- trigonal In₂PoPSe₃ (P31m): ML-r²SCAN+rVV10 modulus of elasticity 36.2 GPa